## SbH19C17SO10 [#2]
ML-r2SCAN+SOC results
r2SCAN+SOC band gap: 3.37 eV

## K2TiTl2H4N2O3 [C2/c]
ML-r2SCAN+SOC results
r2SCAN+SOC band gap: 2.50 eV

## ZrSeSI2 [#2]
ML-r2SCAN+SOC results
r2SCAN+SOC band gap: 1.36 eV

## C16H18CdN12O2Se2 [#2]
ML-r2SCAN+SOC results
r2SCAN+SOC band gap: 3.38 eV

## Li2HfF6 (lithium hexafluorohafnate) [#136]
ML-r2SCAN+SOC results
r2SCAN+SOC band gap: 7.89 eV

## NaCa2ReO6 [P21/c]
ML-r2SCAN+SOC results
r2SCAN+SOC band gap: 2.66 eV

## FrK2BS3 [#59]
ML-r2SCAN+SOC results
r2SCAN+SOC band gap: 2.77 eV

## K3CaHg2F9 [#164]
ML-r2SCAN+SOC results
r2SCAN+SOC band gap: 2.59 eV

## PdS6I2 [#2]
ML-r2SCAN+SOC results
r2SCAN+SOC band gap: 1.08 eV

## N12H12O7 [#2]
ML-r2SCAN+SOC results
r2SCAN+SOC band gap: 2.59 eV

## ZnGa2Te4 (zinc gallium telluride) [#82]
ML-r2SCAN+SOC results
r2SCAN+SOC band gap: 1.13 eV

## BaCaIn2Bi2S8 [#4]
ML-r2SCAN+SOC results
r2SCAN+SOC band gap: 1.49 eV

## KBeHgIrCl8 [#84]
ML-r2SCAN+SOC results
r2SCAN+SOC band gap: 1.98 eV

## CaNbO2N [Pmc21]
ML-r2SCAN+SOC results
r2SCAN+SOC band gap: 2.05 eV

## Ga9Si3As4Ru2S6 [P1]
ML-r2SCAN+SOC results
r2SCAN+SOC band gap: 0.56 eV

## Cs5AuSeO2 [#156]
ML-r2SCAN+SOC results
r2SCAN+SOC band gap: 1.49 eV

## Ba6TmW3ClO16 [P-1]
ML-r2SCAN+SOC results
remark: 4f levels left out
r2SCAN+SOC band gap: 3.30 eV

## KRbIn2Sn2Br12 [#2]
ML-r2SCAN+SOC results
r2SCAN+SOC band gap: 2.38 eV

## CeO2 (ceric oxide) [#14]
ML-r2SCAN+SOC results
r2SCAN+SOC band gap: 1.85 eV

## P2O(SO4)2 [P-1]
ML-r2SCAN+SOC results
r2SCAN+SOC band gap: 5.49 eV

## Al12H16N2O2P [#2]
ML-r2SCAN+SOC results
r2SCAN+SOC band gap: 1.68 eV

## LiCa2ICl4 [#2]
ML-r2SCAN+SOC results
r2SCAN+SOC band gap: 4.88 eV

## (BrO)(SO3Cl) [#14]
ML-r2SCAN+SOC results
r2SCAN+SOC band gap: 2.67 eV

## K2RbNbTe4 [I-42m]
ML-r2SCAN+SOC results
r2SCAN+SOC band gap: 1.07 eV